tetragonal LaAgGa2Al4 (space group P4/mmm) by ML-r²SCAN => imaginary part of the dielectric constant due to interband transitions at 1.5 eV 26.6
tetragonal ZrNbAg2Ge4 (space group P4mm) by ML-r²SCAN => imaginary part of the dielectric constant due to interband transitions at 1.5 eV 36.2
monoclinic Ca14Cu21Si31Ni7Pt2 (space group C2) by ML-r²SCAN => imaginary part of the dielectric constant due to interband transitions at 1.5 eV 19.1
cubic Sc3Sn4Ir4 (space group Pm-3) by ML-r²SCAN => imaginary part of the dielectric constant due to interband transitions at 1.5 eV 17.0
TiCu2In7 (space group I4/mmm) by ML-r²SCAN => imaginary part of the dielectric constant due to interband transitions at 1.5 eV 41.8
cubic AcRuO3 (space group Pm-3m) by ML-r²SCAN => imaginary part of the dielectric constant due to interband transitions at 1.5 eV 1.10
tetragonal Mn7Co4NiGe4 (space group I-42m) by ML-r²SCAN => imaginary part of the dielectric constant due to interband transitions at 1.5 eV 19.8
ZrAl2Sn4Pd5W (space group P1) by ML-r²SCAN => imaginary part of the dielectric constant due to interband transitions at 1.5 eV 29.1
monoclinic Zr20Cr5N3O2 (space group C2/c) by ML-r²SCAN => imaginary part of the dielectric constant due to interband transitions at 1.5 eV 28.6
orthorhombic RhGa3 (space group Cmcm) by ML-r²SCAN => imaginary part of the dielectric constant due to interband transitions at 1.5 eV 24.1
tetragonal BaCu2GaS4 (space group I-42m) by ML-r²SCAN => imaginary part of the dielectric constant due to interband transitions at 1.5 eV 1.10
tetragonal V5PtFe4 (space group P4/mmm) by ML-r²SCAN => imaginary part of the dielectric constant due to interband transitions at 1.5 eV 26.4